Neural-network predictions

ML-r2SCAN gives Ru₂Ti₃O₁₁ [P1̄] a bulk modulus K of 212 GPa.